Machine-learning estimates, not calculations

Calculations on As at a N site paired with the Al vacancy in wurtzite AlN with ML-HSE06 yield a binding energy associated with As_N(+1) + v_Al(+1) → As_N–v_Al(+2) of 5.84 eV. Calculations on the nearest-neighbour pair of a vacancy on the C sublattice and interstitial K in diamond with estimated HSE06 (remark: shallow levels aren't counted) yield a transition level for +1/0 relative to the VBM of 0.91 eV. With ML-estimated HSE06, we obtain for the Li_Hf-Sc_Hf pair in HfZrO4 [Pc] (an ordered alloy) a neutral-state association energy of 1.03 eV. With ML-HSE06, we obtain for Si on P's site next to interstitial O in zinc-blende GaP (remark: shallow levels aren't counted) a +1/-1 ionization level above the VBM of 0.09 eV. With surrogate HSE06, we obtain for the nearest-neighbour pair of B substituting for Al and a single N atom replacing O in sapphire (Al2O3) a binding energy (positive if they attract) (Fermi level at the valence band's top) of 1.71 eV. Calculations on Al on Mo's site next to O on S's site in bulk 2H-MoS2 with surrogate HSE06 yield a binding energy of the complex formed via Al_Mo(-2) + O_S(0) → Al_Mo–O_S(-2) of 0.35 eV. Calculations on the first-neighbour pair formed by the Br_O substitutional defect and the Sc_Mg substitutional defect in rock-salt MgO with ML-estimated HSE06 yield a complex binding energy with E_F at mid-gap of -0.49 eV. Calculations on the nearest-neighbour configuration of substitutional Sn on the W site and the Al-on-W substitution in tungstenite (WS2) [P63/mmc] with ML-HSE06 (remark: shallow levels aren't counted) yield a transition level below conduction band (-2/-3) of 0.59 eV. Calculations on interstitial H and Se occupying one S site side by side in zinc-blende ZnS [F-43m] with ML-HSE06 yield a binding energy (positive if they attract) (Se_S(0) + H_i(-1) → Se_S–H_i(-1)) of 0.22 eV. Calculations on Ti_Y–V_Y pair, q = -2 in YOF [R-3m] (rhombohedral) with surrogate r2SCAN yield a migration energy of 3.15 eV. Calculations on a nearest-neighbor pair of Si at a Hf site and a Be_Hf substitution in HfO2 [Pca21] with ML-estimated HSE06 yield a charge-conserving binding energy for Be_Hf(0) + Si_Hf(+1) → Be_Hf–Si_Hf(+1) of 1.32 eV. Calculations on one Ge atom in place of a host Ga atom next to a single Ga vacancy in zinc-blende GaAs [F-43m] with ML-predicted HSE06 yield a binding energy (positive if they attract) (Ge_Ga(+1) + v_Ga(-2) → Ge_Ga–v_Ga(-1)) of 0.68 eV. With estimated HSE06, we obtain for Mg substituting for Si immediately neighbouring K occupying one Si site in α-quartz SiO2 (remark: shallow levels aren't counted) a ε(-1/-2) − E_V of 3.78 eV. Calculations on a nearest-neighbor pair of a Cl_i interstitial and Si replacing an In atom in bixbyite In2O3 [Ia-3] with surrogate HSE06 yield a binding energy at E_F = mid-gap of 0.3 eV. Calculations on an interstitial Li atom in the first coordination shell of a single Bi atom replacing Ge in germanium with ML-estimated HSE06 yield a binding energy (positive if they attract) (between neutral defects) of 0.06 eV. Calculations on the nearest-neighbour configuration of substitutional B on the Si site and one Cu atom in place of a host C atom in 4H-SiC with ML-estimated HSE06 yield a binding energy in the neutral charge state of 2.49 eV. With ML-hybrid DFT (HSE06), we obtain for a complex of a vanadium interstitial and a copper interstitial in diamond cubic Si [Fd-3m] a binding energy Eb for Cu_i^{0} + vanadium_i^{0} -> (Cu_i–vanadium_i)^{0} (energy released on pairing) of 0.93 eV. With estimated r2SCAN, we obtain for interstitial Ni atoms, q = +2 in ZrO2 (tetragonal) a long-range migration barrier of 2.28 eV. Calculations on a nearest-neighbor pair of a C atom at an interstitial site and the In vacancy in zinc-blende InP [F-43m] with ML-estimated HSE06 yield a binding energy of the neutral pair of 3.24 eV. Calculations on Ge replacing a Zn atom paired with Sb substituting for Zn in ZnTe [F-43m] with surrogate HSE06 yield a binding energy of the pair in charge state 0 of 0.19 eV. Calculations on the Bi_Ge-In_Ge complex in SiGe, ordered as zinc blende (the real alloy is random) with ML-predicted HSE06 yield a binding energy (positive if they attract) (Bi_Ge(+1) + In_Ge(-1) → Bi_Ge–In_Ge(0)) of 0.27 eV. With ML-predicted HSE06, we obtain for the Zn-on-Sn substitution and W substituting for Sn side by side in rutile SnO2 (remark: shallow levels aren't counted) a depth of the +1/0 level below the CBM of 2.29 eV. Calculations on vacancy-mediated N_Ni (V_Ni partner) in fcc Ni with ML-predicted r2SCAN yield a migration barrier of 1.26 eV. With ML-estimated HSE06, we obtain for a nearest-neighbor pair of a H interstitial and an I atom occupying an As site in cubic BAs [F-43m] a complex binding energy, I_As(+2) + H_i(-1) → I_As–H_i(+1) of 1.63 eV.